Estimates, from a fitted model

# ML-estimated Debye temperature Θ_D [K]; ML-estimated atomic volume [Å³/atom]; ML-estimated formation enthalpy per atom [eV/atom]; ML-estimated shear modulus [GPa]; ML-estimated highest phonon frequency [wavenumbers]
ZnCe6Sb15 = 214 28.2 -0.80 32 174
SrSiPt3 = 234 18.15 -0.90 56 351
DySiAl = 410 19.52 -0.65 62 381
Sn0.1Te0.4Pb0.9Se0.6 = 175 30.3 -0.43 25 57.3
TaTiVRuYb (space group Im-3m) = 254 17.95 -0.25 49 284
Mn2Si2Se3S3 = 231 22.2 -0.83 19 610
Yb0.99Lu0.01AgCu4 = 276 15.06 -0.19 40 265
RbAs3Cl = 159 29.9 -0.65 8 315
AgAlGd (space group Pnma) = 247 21.6 -0.42 34 244
BaNi2Sb2 = 207 22.6 -0.61 25 206
LaPt0.6Si1.4 = 338 21.3 -1.04 55 376
Ti2.2Ni2Sn0.8 = 379 14.79 -0.48 68 329
YB2Sn2 = 342 17.51 -0.41 52 669
Zr3Al2Sb2 = 342 20.9 -0.76 64 356
Ga2Sr2Na2GeSe8 = 213 26.6 -1.23 17 308
Y2Sr3 = 164 45.5 -0.01 9 127
P3Si = 445 16.79 -0.18 43 535
GaIrSm = 216 19.52 -0.81 35 219
PdMn2Ti (space group Im-3m) = 313 14.51 -0.33 49 258
DyCd2Ni4SbAs4 = 267 17.50 -0.49 43 269
B2CIr2Y = 342 12.44 -0.59 70 1246
CoHf2 (space group I4/mcm) = 211 18.02 -0.34 34 207
Co2N2Sr = 360 13.94 -0.47 52 669
RhSrGe = 238 23.0 -0.73 31 237